Compound & Space group & Theory & Refractive index at long wavelengths \\
\hline
CsLiMg2P2 & P-3m1, #164 & ML-r2SCAN shifted to the HSE06 gap & 2.5 \\
Ra8In8O19 & P-1, #2 & ML-r2SCAN shifted to the HSE06 gap & 2.1 \\
RbMnCl3 & P6_3/mmc, #194 & ML-r2SCAN+U+rVV10 shifted to the HSE06 gap & 1.7 \\
BaCu2(AsO4)2 & P2_1/c, #14 & ML-r2SCAN shifted to the HSE06 gap & 1.8 \\